* In0.6875Ga0.3125As/Al0.5625Ga0.4375As0.6875Sb0.3125 on InP(001): ML-HSE06+SOC (remark: this method failed a lab check) electron barrier from In0.6875Ga0.3125As into Al0.5625Ga0.4375As0.6875Sb0.3125 1.0 eV
* MgO/Cd0.1875Zn0.8125O on CdO(0001): ML-HSE06+SOC (remark: this method failed a lab check) electron barrier from MgO into Cd0.1875Zn0.8125O -1.6 eV